formula; symmetry; method; avg. Im ε_inter for λ from 800 to 2500 nm
CaZn4In3Ga8Sn; Imm2; ML-r2SCAN; 97.3
Al₂Ga₃Pd₆Au; P4/mmm; ML-r2SCAN; 21.7
MoAlGe; F222; ML-r2SCAN; 12.9
CaY₂Al₂Ga₇Ni₂; Immm; ML-r2SCAN; 33.3
Pm₃Y₃CdCoAu; Cmmm; ML-r2SCAN; 36.0
Y₂AgGe₃; Fmmm; ML-r2SCAN; 27.2
TaNb₂Sn; P4̄m2; ML-r2SCAN; 39.1
Ti₂Ir₃Fe; P3̄m1; ML-r2SCAN; 35.1
Sc₄HO₂; P2₁/c; ML-r²SCAN+rVV10; 22.1
Yb6AlCu11Ir11; Fm-3m; ML-r2SCAN; 52.6
CaSbBi₂; P4/nmm; ML-r²SCAN+rVV10; 41.9
Tb₂Y₂CdRh; P6₃mc; ML-r2SCAN; 38.7